ML estimates for materials that may not exist (not simulated directly):

At the ML-RPBE level, a Ti3Ga4(001) slab (I4/mmm, No. 139) shows an adsorption energy of CO by RPBE of -0.79 eV.

According to ML-RPBE, a ScNbCo(40-1) slab (C2/m, No. 12) has an adsorption energy of H by RPBE of -0.89 eV.

According to an ML model of the study of adsorption in HSE06+D4 (starting from r2SCAN's structures), a ScP(100) slab (Fm-3m, No. 225) has an adsorption energy of O by HSE06+D4 of 0.33 eV.

According to ML-r²SCAN, an Y12Ni5In(001) slab (Immm, No. 71) has an adsorption energy of NH3 by r2SCAN of -1.04 eV.

According to ML-r²SCAN, a FrPdTe(001) slab (C2/m, No. 12) has an adsorption energy of CO by r2SCAN of -0.35 eV.

According to ML-RPBE, a Mg3W2O12(100) slab (Pbcn, No. 60) has an adsorption energy of H by RPBE of -0.16 eV.

At the ML model of the study of adsorption in HSE06 (starting from r2SCAN+rVV10's structures) level, an ordered Mg0.75Cd0.25Se(001) slab (P-4m2, No. 115) shows an adsorption energy of O by HSE06 of 2.14 eV.

At the ML-r²SCAN level, the (20-1) surface of ZnOsO4 (C2/m) shows an adsorption energy of O by r2SCAN of 2.91 eV.

According to ML-RPBE, a Cu2HfSe3(20-1) slab (C2/m, No. 12) has an adsorption energy of Cl by RPBE of -0.05 eV.

At the ML-r²SCAN level, the (0001) surface of PtTe2 (P-3m1) shows an adsorption energy of O by r2SCAN of 2.16 eV.

At the ML-RPBE level, the (101) surface of MnFe3Si8 (P4/mmm) shows an adsorption energy of H by RPBE of -0.32 eV.

According to ML-RPBE, the (112) surface of Mg2As3PdSe9 (P-4m2) has an adsorption energy of OOH by RPBE of 3.68 eV.

According to ML-BEEF-vdW, on RPBE's structures, an ordered Ta0.2Nb0.8B(105) slab (Immm, No. 71) has an adsorption energy of H by BEEF-vdW of -0.81 eV.

At the ML-RPBE level, an In2IrAl(0001) slab (P63/mmc, No. 194) shows an adsorption energy of C by RPBE of 3.91 eV.

At the ML model of the study of adsorption in HSE06 (starting from r2SCAN's structures) level, a Ho2Mn2Bi(103) slab (Imma, No. 74) shows an adsorption energy of CO by HSE06 of -2.03 eV.

According to ML-r²SCAN, the (001) surface of Pt3Al2 (I4/mmm) has an adsorption energy of Cl by r2SCAN of -0.84 eV.